The point defect H_i in Ba2Si5N8 (space group Pmn21) was studied in an ML model of the study of a defect (r2SCAN, against HSE06's band edges) (remark: further charges may be stable), where its defect formation energy (DFE) with EF at the center of the band gap, under defect-favoring growth conditions equals 1.3 eV.

Interstitial P in LaInGeS4 (space group P21) was studied in an ML model of the study of a defect (r2SCAN, against HSE06's band edges) (remark: further charges may be stable), where its defect formation energy (DFE) with EF at the center of the band gap, under defect-favoring growth conditions equals 1.6 eV.